# Output of a DFT surrogate for real and hypothetical materials

Q: What does ML-HSE06 with spin–orbit coupling give for the interface of In0.5625Ga0.4375As0.3125P0.6875 with In0.0625Ga0.9375As0.75P0.25 grown on InP(001) (remark: this method failed a lab check)?
A: The hole barrier from the first layer into the second is -0.29 eV.

Task: estimate the ML-r2SCAN result for Mg3Sc5Ir2Rh3 (P2/c, monoclinic).
Answer: formation energy -0.76 eV/atom

Q: What does ML-r2SCAN give for a (100)-oriented cubic langbeinite Rb2Cd2(SO4)3 surface?
A: The ionization energy is 6.66 eV.

Q: What does ML-HSE06 give for silicon replacing aluminum (SiAl) in BaAl4O7 (Pmn2_1, orthorhombic) (remark: further charges may be stable)?
A: The transition level above valence band (+1/0) is 5.89 eV.

Task: estimate the ML-r2SCAN with HSE06 band edges result for Al on Zn's site in ZnSiAs2 (I-42d) (remark: further charges may be stable).
Answer: transition level above valence band (+1/0) 1.74 eV

Task: estimate the ML-r2SCAN+rVV10 result for amorphous indium-germanium (78 at.% In and 22 at.% Ge) (remark: a learned potential made the glass).
Answer: density 6.46 g/cm³

Task: estimate the ML-r2SCAN result for LiIrRu2 (Fm-3m, cubic).
Answer: bulk modulus 240 GPa

Task: estimate the ML-r2SCAN result for SrCaPdAg (F-43m, cubic).
Answer: plasma frequency 5.25 eV

Task: estimate the ML-r2SCAN+rVV10 result for a (01-18)-oriented TlAs2InSe4 surface (R-3m, rhombohedral).
Answer: surface energy 0.32 J/m2

Task: estimate the ML model of a dielectric-dependent hybrid with spin–orbit coupling result for the interface of KSb0.25Ta0.75O3 with Ba0.5Ca0.5Sn0.75Ti0.25O3 grown on KTaO3(001) (remark: this method failed a lab check).
Answer: electron barrier from the first layer into the second 0.97 eV

Task: estimate the ML-r2SCAN+rVV10 with HSE06 band edges result for the Cu3TaS4 (110)/Ag2MoO4 (110) heterojunction.
Answer: valence offset (film less substrate) 0.77 eV

Q: What does ML-HSE06 with spin–orbit coupling give for In0.6875Al0.3125As0.9375P0.0625/Al0.875Ga0.125As on GaAs(001) (remark: this method failed a lab check)?
A: The electron barrier from the first layer into the second is 0.33 eV.

Q: What does ML-r2SCAN+rVV10 give for ferroelectric orthorhombic HfO2 (100) with a Nd2O3 (01-11) overlayer (remark: this method failed a lab check)?
A: The work of separation is 2.12 J/m².

Q: What does ML-r2SCAN give for the (102) surface of Zn2Be3Se5 (P21)?
A: The surface energy is 0.41 J/m2.

Task: estimate the ML-r2SCAN result for non-crystalline yttrium-antimony-selenium (40 at.% Y, 17 at.% Sb and 43 at.% Se) (remark: a learned potential made the glass).
Answer: static dielectric constant 21.6

Q: What does ML-r2SCAN+rVV10 give for Ti2SnO6 (P2_1/c, monoclinic)?
A: The mean electron effective mass is 1.53 m_e.

Task: estimate the ML-r2SCAN result for Ti7Ta8CuC16 (P-1, triclinic).
Answer: predicted band gap 0.00 eV

Q: What does ML-r2SCAN give for a (111)-oriented OMn3 surface (P4/nmm, tetragonal)?
A: The work function is 3.92 eV.

Task: estimate the ML-r2SCAN+rVV10 with HSE06 band edges result for the NaBr (110)/CsF (100) heterojunction.
Answer: valence offset (film less substrate) 1.65 eV

Q: What does ML-r2SCAN+U, with HSE06's ε∞ give for nickel(II) antimonate (NiSb2O6) (P4cc, tetragonal)?
A: The static dielectric constant is 10.0.

Task: estimate the ML-r2SCAN+rVV10 result for Ta2CrS6 (C2/m, monoclinic).
Answer: shear modulus 23.7 GPa

Q: What does ML-r2SCAN+rVV10 give for ML WSi2N4 on a NiTe2 electrode?
A: The unrelaxed work of separation is 0.28 J/m².

Task: estimate the ML-r2SCAN result for a Zr3Cu4Si2/Si (100) Schottky junction, with In segregated at the interface.
Answer: interface energy 0.77 J/m²

Task: estimate the ML-r2SCAN result for CaNiGa3 (Cmcm, orthorhombic).
Answer: bulk modulus 81 GPa

Task: estimate the ML-r2SCAN+rVV10 with HSE06 band edges result for the BeSe (111)A/TlInS2 (0001) heterojunction.
Answer: valence offset (film less substrate) -0.93 eV

Q: What does ML-HSE06 with spin–orbit coupling give for the interface of AlSb0.125P0.875 with Ge0.75Si0.25 grown on Si0.125Ge0.875(001) (remark: this method failed a lab check)?
A: The hole barrier from the first layer into the second is -0.94 eV.

Task: estimate the ML-r2SCAN result for ScTaAl2 (Cmcm, orthorhombic).
Answer: shear modulus 71 GPa

Q: What does an ML model of the study of a defect (r2SCAN+rVV10, against HSE06's band edges) give for erbium replacing cadmium (ErCd) in ordered Cd0.5Zn0.5Te (Cm, monoclinic) (remark: further charges may be stable)?
A: The defect's formation energy in mid-gap, under the growth that favours it is 1.20 eV.

Q: What does ML-r2SCAN give for Ca3Y8Sc4Ag5Au10 (P-3m1)?
A: The predicted band gap is 0.00 eV.

Q: What does ML-r2SCAN+U give for Li2FeCr(PO4)2 (P2_1/m, monoclinic) (remark: without LO-TO splitting)?
A: The highest zone-center phonon frequency is 1155 cm-1.

Q: What does ML-r2SCAN+rVV10 give for non-crystalline Ti18Si11.5Nb3.3O67.2 (remark: a learned potential made the glass)?
A: The formation energy is -3.11 eV/atom.

Q: What does ML-r2SCAN give for lanthanum(III) fluoride (LaF3) (Fm-3m, cubic)?
A: The electronic permittivity by r2SCAN is 2.69.